None of the values below was calculated or measured; each is a machine-learned estimate of what the named method would yield. Some random noise has been added.

Property: energy of segregation (dopant at the optimal interface site minus dopant in the semiconductor); system: a single Al interstitial at the boundary between Ge(001) and a film of Yb3Ge5 (remark: an idealized interface); ML-r2SCAN value: -1.5 eV.
Note on a single vanadium interstitial at the buried interface of ScNiSi-covered Si(111) (remark: an idealized interface): best-site segregation energy with ML-r2SCAN is -0.85 eV.
The ML-r2SCAN value of the interfacial dopant segregation energy for the Se-on-Si substitution at an interface site in the Ti (hcp)/Si(001) stack (remark: an idealized interface) is about -2.7 eV.
The ML-r2SCAN data give the interface segregation energy (referenced to the dopant inside the semiconductor, negative if the best interface site attracts it) for the B-on-Ge substitution at the Ge(001) face beneath a layer of Ru (remark: an idealized interface) as about -0.5 eV.
The ML-r2SCAN data give the interface segregation energy (referenced to the dopant inside the semiconductor, negative if the best interface site attracts it) for the Zn_Si substitutional defect at an interface site in the LaGa2/Si(110) stack (remark: an idealized interface) as -2.3 eV.
Note that the ML-r2SCAN segregation energy per atom (most stable interface position minus a position inside the semiconductor) for an interface between amorphous Al0.6Ti0.4O1.7 and Si(001) containing As substituting for Si (remark: an idealized interface; a learned potential made the glass) is -0.82 eV.
